These calculated values have been blurred a little, so none is exact

| Compound | Space group | Case | Theory | Remark | Result |
|---|---|---|---|---|---|
| low quartz (silica) | - | (As_Si + As_Si) complex | approximate HSE06 | the host may rearrange around As_Si–As_Si(-2) | binding energy (energy cost of separating the pair) for As_Si[-1] + As_Si[-1] -> (As_Si–As_Si)[-2] 0.15 eV |
| wurtzite aluminum nitride | P6_3mc | (Ge_Al + Y_Al) complex | approximate HSE06 | the host may rearrange around Ge_Al–Y_Al(-1) | binding energy (energy cost of separating the pair) for Ge_Al[-1] + Y_Al[0] -> (Ge_Al–Y_Al)[-1] 0.85 eV |
| monoclinic hafnium oxide | - | (Lu_Hf + S_O) complex | approximate HSE06 | a level of Lu_Hf–S_O may be missing | binding energy (energy cost of separating the pair) for Lu_Hf[-1] + S_O[+2] -> (Lu_Hf–S_O)[+1] 0.5 eV |
| wurtzite ZnO | P63mc | Na on Zn's site next to interstitial Li | approximate HSE06 | a level of Na_Zn may be missing | binding energy (energy cost of separating the pair) for Na_Zn[-1] + Li_i[+1] -> (Na_Zn–Li_i)[0] 0.51 eV |
| hexagonal La2O3 | P-3m1 | F on O's site next to N on O's site | approximate HSE06 | - | binding energy (energy cost of separating the pair) for F_O[-1] + N_O[-1] -> (F_O–N_O)[-2] -0.13 eV |
| alpha-germanium | - | (Vac_Ge + O_i) complex | approximate HSE06 | - | binding energy (energy cost of separating the pair) for neutral defects 1.74 eV |
| diamond cubic silicon | - | (Ga_Si + Ga_Si) complex | approximate HSE06 | - | binding energy (energy cost of separating the pair) for Ga_Si[-1] + Ga_Si[-1] + 2 h⁺ -> (Ga_Si–Ga_Si)[0] 0.18 eV |
| ZB gallium arsenide | - | (Mg_Ga + Si_As) complex | approximate HSE06 | - | binding energy (energy cost of separating the pair) for Mg_Ga[-1] + Si_As[-1] + h⁺ -> (Mg_Ga–Si_As)[-1] -0.14 eV |
| rutile TiO2 | P42/mnm | Nb on Ti's site next to interstitial H | approximate HSE06 | sensitive to the host's soft mode | binding energy (energy cost of separating the pair) for neutral defects -0.04 eV |
| monoclinic zirconia | P2_1/c | (La_Zr + F_i) complex | approximate HSE06 | the host may rearrange around La_Zr–F_i(0); the host may rearrange around F_i(0); F_i can rearrange into a lower defect | binding energy (energy cost of separating the pair) for La_Zr[0] + F_i[0] -> (La_Zr–F_i)[0] 2.47 eV |
| HfSiO4 | I41/amd | P on Si's site next to P on Si's site | approximate HSE06 | - | binding energy (energy cost of separating the pair) for neutral defects 2.15 eV |
| InGaZnO4 | P2/m | Hf on In's site next to Hf on In's site, an ordered alloy | approximate HSE06 | - | binding energy (energy cost of separating the pair) for Fermi energy at the valence band edge -0.11 eV |
| tetragonal strontium titanate | I4/mcm | (Al_Ti + Na_Sr) complex | approximate HSE06 | sensitive to the host's soft mode; the perfect host can distort, which the reference lacks; the host may rearrange around Al_Ti–Na_Sr(0) | binding energy (energy cost of separating the pair) for neutral defects 0.15 eV |
| hexagonal gallium nitride | - | (As_N + C_N) complex | approximate HSE06 | - | binding energy (energy cost of separating the pair) for As_N[+1] + C_N[0] -> (As_N–C_N)[+1] 0.8 eV |
| β-silicon nitride | - | (B_Si + B_Si) complex | approximate HSE06 | the host may rearrange around B_Si–B_Si(0) | binding energy (energy cost of separating the pair) for B_Si[0] + B_Si[0] -> (B_Si–B_Si)[0] 0.64 eV |
| boron nitride | F-43m | (Vac_N + H_i) complex | approximate HSE06 | v_N–H_i can rearrange into a lower defect; v_N can rearrange into a lower defect | binding energy (energy cost of separating the pair) for Vac_N[+1] + H_i[0] -> (Vac_N–H_i)[+1] 3.95 eV |
| sapphire (alumina) | - | (Cl_O + La_Al) complex | approximate HSE06 | - | binding energy (energy cost of separating the pair) for Cl_O[+1] + La_Al[+1] -> (Cl_O–La_Al)[+2] 0.13 eV |
| magnesium oxide | Fm-3m | (B_Mg + F_O) complex | approximate HSE06 | B_Mg–F_O can rearrange into a lower defect | binding energy (energy cost of separating the pair) for B_Mg[0] + F_O[+1] -> (B_Mg–F_O)[+1] 0.17 eV |
| 2H-MoS2 | P63/mmc | F on S's site next to O on S's site | approximate HSE06 | - | binding energy (energy cost of separating the pair) for neutral defects 0.48 eV |
| cubic diamond (carbon) | - | (P_C + H_i) complex | approximate HSE06 | - | binding energy (energy cost of separating the pair) for P_C[+1] + H_i[0] -> (P_C–H_i)[+1] -0.28 eV |
| ordered Hf0.5Zr0.5O2 | Pc | (Al_Zr + Ta_Hf) complex, compositionally ordered alloy | approximate HSE06 | some electrons of Al_Zr–Ta_Hf(-5) may be the host's own; Al_Zr–Ta_Hf(-5) may not be converged; some electrons of Ta_Hf(-4) may be the host's own | binding energy (energy cost of separating the pair) for Fermi energy at the conduction band edge 0.26 eV |
| B3 aluminum arsenide | - | (Te_As + Vac_Al) complex | approximate HSE06 | v_Al can rearrange into a lower defect | binding energy (energy cost of separating the pair) for Te_As[+1] + Vac_Al[-1] -> (Te_As–Vac_Al)[0] 0.74 eV |
| zircon (ZrSiO4) | - | (La_Zr + N_O) complex | approximate HSE06 | - | binding energy (energy cost of separating the pair) for La_Zr[-1] + N_O[+2] -> (La_Zr–N_O)[+1] 0.48 eV |
| CuAu-I ordered InGaAs2 | P-4m2 | Be on Ga's site next to Te on As's site, an ordered alloy | approximate HSE06 | - | binding energy (energy cost of separating the pair) for Fermi energy at the conduction band edge 0.71 eV |